Machine-learning estimates, not calculations

With ML-estimated HSE06, we obtain for As on N's site next to Na on Ga's site in α-GaN a binding energy evaluated at mid-gap of 0.38 eV. Calculations on the 1NN complex of the H_i defect with an interstitial Cl atom in zinc-blende ZnTe with ML-predicted HSE06 yield a binding energy (positive if they attract) (Cl_i(-1) + H_i(-1) → Cl_i–H_i(-2)) of -0.14 eV. With ML-predicted HSE06, we obtain for Al on Si's site next to C on Si's site in zircon, ZrSiO4 a binding energy evaluated at mid-gap of 0.22 eV. Calculations on a nearest-neighbor pair of substitutional Ta on the Zr sublattice and an In atom occupying a Zr site in m-ZrO2 with ML-predicted HSE06 yield a charge-conserving binding energy for In_Zr(0) + Ta_Zr(+1) → In_Zr–Ta_Zr(+1) of 0.09 eV. Calculations on Ca on Cd's site next to Ga on Cd's site in zinc-blende CdTe with ML-HSE06 yield an equilibrium binding energy at the valence band's top of 0.08 eV. With estimated HSE06, we obtain for Ba on Si's site next to Ga on Si's site in α-quartz SiO2 [P3221] a binding energy (positive if they attract) (Ba_Si(-1) + Ga_Si(-1) → Ba_Si–Ga_Si(-2)) of -0.12 eV. Calculations on Au on Si's site next to interstitial Cl in diamond cubic Si [Fd-3m] with ML-estimated HSE06 yield a pair binding energy (Au_Si(-1) + Cl_i(0) → Au_Si–Cl_i(-1)) of 1.43 eV. Calculations on Na on the Zn site next to a F_i interstitial in wurtzite ZnO [P63mc] with ML-HSE06 yield an energy lowering upon pairing, Na_Zn(-1) + F_i(+1) → Na_Zn–F_i(0) of 1.14 eV. Calculations on a nearest-neighbor pair of a Be interstitial and Y substituting for Mg in rock-salt MgO with ML-predicted HSE06 yield a binding energy associated with Y_Mg(0) + Be_i(0) + e⁻ → Y_Mg–Be_i(-1) of 0.8 eV. Calculations on Si replacing a C atom paired with a Cr interstitial in cubic diamond (C) with ML-predicted HSE06 yield a Fermi-level-dependent binding energy at mid-gap of 0.35 eV. Calculations on a nearest-neighbor pair of a chlorine atom at an interstitial site and hafnium substituting for indium in zinc-blende InP with ML-HSE06 yield an association energy for Hf_In(+1) + Cl_i(-1) → Hf_In–Cl_i(0) of 0.61 eV. Calculations on an extra, interstitial Hf atom beside Cd substituting for Hf in monoclinic HfO2 with ML-predicted HSE06 yield a binding energy (positive if they attract) (Cd_Hf(-2) + Hf_i(0) → Cd_Hf–Hf_i(-2)) of 0.89 eV. With surrogate DFT-HSE06, we obtain for a pair made of a vacancy on the Si sublattice and a vanadium interstitial defect in 3C-SiC a binding energy for V(Si) (q = -1) + vanadium(i) (q = 0) → (V(Si)-vanadium(i)) (q = -1) (energy cost of separating the pair) of 4.22 eV. Calculations on the nearest-neighbour pair of Be at a site normally held by Ge and the Zr_Ge substitutional defect in quartz-type GeO2 with ML-predicted HSE06 yield a binding energy of the 0 complex of 0.8 eV. With ML-predicted HSE06, we obtain for a single Al atom replacing Ge adjacent to Te at a site normally held by Ge in diamond-cubic Ge a binding energy in the neutral charge state of 1.59 eV. Calculations on a nearest-neighbor pair of an Al_i interstitial and an Y atom occupying an Al site in α-Al2O3 [R-3c] with surrogate HSE06 yield a stabilization energy of the pair in Y_Al(0) + Al_i(+3) → Y_Al–Al_i(+3) of 0.43 eV.